Values estimated by a neural network for materials that may not exist

| Crystal | Space group | Method | Mean electron effective mass [m_e] |
|---|---|---|---|
| CaCu2RhO2F3 | Cc | ML-r²SCAN | 1.70 |
| Rb2LiAsCl6 | Fm-3m | ML-r²SCAN+rVV10 | 0.59 |